| compound | space group | functional | result |
|---|---|---|---|
| ErPd2Al3 | P6/mmm | ML-DFT-r2SCAN | ε″ (interband, 1.25 eV) 17.8 |
| MnIn2GeO6 | R3 | ML-r2SCAN+U | maximum phonon gap 15 cm^-1 |